{"formula": "HfTi2B6", "sg": "P6/mmm", "xc": "ML-r2SCAN meta-GGA", "resistivity times mean free path along worst axis [×10⁻¹⁶ Ω m²]": 25.7}
{"formula": "MgMnGa", "sg": "Imma", "xc": "ML-r2SCAN meta-GGA", "elastic constant (C44) [GPa]": 60.9}
{"formula": "Sr2MnGa9Se3S12", "sg": "P4122", "case": "300 K", "xc": "ML-r2SCAN+rVV10", "lattice thermal diffusivity [mm²/s]": 0.48}
{"formula": "Sb2S3", "sg": "R-3m", "xc": "ML-r2SCAN+rVV10", "vibrational free energy (50 K) [meV/atom]": 26.9}
{"formula": "Eu2Ti15Ag6C10", "sg": "Pnma", "xc": "ML-r2SCAN meta-GGA", "elastic constant (C44) [GPa]": 52.9}
{"formula": "CuMnAs (001) contact to BeAl2O4 (100)", "xc": "ML-r2SCAN+rVV10 with HSE06 band edges", "remark": "this method failed a lab check", "hole barrier [eV]": 3.45}
{"formula": "ordered Hf0.5Ti1.5GeC", "sg": "P3m1", "xc": "ML-r2SCAN meta-GGA", "elastic constant (C12) [GPa]": 90}
{"formula": "Rb2PdO2", "sg": "I4/mmm", "xc": "ML-r2SCAN shifted to the HSE06 gap", "refractive index at 589 nm (along c)": 2.04}